The (10-1) surface of HfTm5N5 [Cm] was studied in ML-DFT (r2SCAN), where its E_surf equals 1.37 J/m^2.
The (110) facet of InTi3S6 [Im-3m] was studied in ML-DFT (r2SCAN), where its E_surf equals 0.30 J/m^2.
Within ML-DFT (r2SCAN), the (11-21) facet of Ba3Au7Ag8 [P-62m] is found to have an E_surf of 0.75 J/m^2.
Within ML-DFT (r2SCAN), the (001) facet of TiMnGa5 [P4/mmm] is found to have an E_surf of 1.17 J/m^2.